ML-r2SCAN+rVV10 gives bilayer GeAs2Te4 (remark: this method failed a lab check) a work of separation of 0.344 J/m². ML-r2SCAN+rVV10 predicts that bilayer VSe3 (remark: this method failed a lab check) has a work of separation of 0.369 J/m². ML-r2SCAN+rVV10 predicts that bilayer GaGeS (remark: this method failed a lab check) has a work of separation of 0.253 J/m². ML-r2SCAN+rVV10 predicts that bilayer BiTe3 (remark: this method failed a lab check) has a work of separation of 0.373 J/m². ML-r2SCAN+rVV10 gives bilayer Mg2Al2Se5 (remark: this method failed a lab check) a work of separation of 0.239 J/m². ML-r2SCAN+rVV10 gives bilayer Ta2NiS6 (remark: this method failed a lab check) a work of separation of 0.328 J/m². ML-r2SCAN+rVV10 gives bilayer InSe (remark: this method failed a lab check) a work of separation of 0.240 J/m². ML-r2SCAN+rVV10 gives bilayer VOF3 (remark: this method failed a lab check) a work of separation of 0.230 J/m². ML-r2SCAN+rVV10 predicts that bilayer Li2TeO3 (remark: this method failed a lab check) has a work of separation of 0.274 J/m². ML-r2SCAN+rVV10 gives bilayer Nb3PbSe7 (remark: this method failed a lab check) a work of separation of 0.364 J/m². ML-r2SCAN+rVV10 predicts that bilayer RbNbCl6 (remark: this method failed a lab check) has a work of separation of 0.227 J/m². ML-r2SCAN+rVV10 gives bilayer AuC2NH2Br (remark: this method failed a lab check) a work of separation of 0.274 J/m². ML-r2SCAN+rVV10 predicts that bilayer PdS3 (remark: this method failed a lab check) has a work of separation of 0.373 J/m². ML-r2SCAN+rVV10 gives bilayer Nb3TeCl7 (remark: this method failed a lab check) a work of separation of 0.235 J/m². ML-r2SCAN+rVV10 predicts that bilayer LaOI (remark: this method failed a lab check) has a work of separation of 0.257 J/m². ML-r2SCAN+rVV10 predicts that bilayer Ca2CuO2I2 (remark: this method failed a lab check) has a work of separation of 0.254 J/m².